| Compound | Symmetry | System | Functional | Remark | Result |
|---|---|---|---|---|---|
| KAgO (110)/Nd2O3 (0001) heterojunction | - | - | ML-r2SCAN+rVV10 with HSE06 band edges | 4f levels left out | valence offset (film less substrate) 0.4 eV |
| Bi | R-3m | dilute Fe solute | ML-r2SCAN+rVV10 | - | heat of solution from its element 2.1 eV |